Output of a DFT surrogate for possibly hypothetical materials (not simulated directly)

| compound | symmetry | method | Debye temperature θ$_D$ [K] |
|---|---|---|---|
| hexagonal Mg$_4$PdPtGe$_2$ (magnesium palladium platinum germanide) | P$\bar{6}$m2, #187 | ML-r²SCAN | 357 |
| InNbS2 | P63/mmc | ML-r²SCAN | 293 |
| monoclinic Mo$_2$Al$_3$ intermetallic | C2/m, #12 | ML-r²SCAN | 549 |
| triclinic RbCeHgO$_3$ (rubidium cerium mercury oxide) | P$\bar{1}$, #2 | ML-r²SCAN | 205 |
| Sc2MgNi3 | P4/mmm | ML-r²SCAN | 399 |
| orthorhombic Al$_3$InLa$_4$Ni$_2$Pt$_3$ | Pmm2, #25 | ML-r²SCAN | 227 |
| tetragonal Mg$_4$MnTe$_5$ (magnesium manganese telluride) | I$\bar{4}$, #82 | ML-r²SCAN+rVV10 | 189 |
| Ag2CdSnSe2S2 | C2 | ML-r²SCAN | 170 |
| orthorhombic Pd$_2$AgAs (palladium silver arsenide) | Cmcm, #63 | ML-r²SCAN | 222 |
| rhombohedral TlInSn$_2$Br$_6$ (thallium indium tin bromide) | R3, #146 | ML-r²SCAN+rVV10 | 102 |
| monoclinic calcium orthoarsenate | P2$_1$/c, #14 | ML-r²SCAN | 411 |
| tetragonal Nb$_3$O$_{10}$Si$_4$ | I4/mmm, #139 | ML-r²SCAN | 615 |